Crystal, Symmetry, Functional, Result
CrCoRh2, I4/mmm, ML-r2SCAN meta-GGA, plasma frequency ω_p 5.14 eV
HfMg3Ta2Pt24Au6, C2/m, ML-r2SCAN meta-GGA, plasma frequency ω_p 3.04 eV
Os2ZrBi, P4/mmm, "ML-r2SCAN, from the Fermi surface", mean plasma energy ħω_p 4.66 eV
La2Pd3Ge2, P4/m, ML-r2SCAN meta-GGA, plasma frequency ω_p 2.69 eV
Ba2RhO3F, P4/nmm, ML-r2SCAN meta-GGA, plasma frequency ω_p 1.62 eV
Mn3Al2Si3, P-1, ML-r2SCAN meta-GGA, plasma frequency ω_p 1.53 eV
La2NiCu3, Pmm2, ML-r2SCAN meta-GGA, plasma frequency ω_p 4.24 eV
NiIr6Ge14, Im-3m, ML-r2SCAN meta-GGA, plasma frequency ω_p 2.82 eV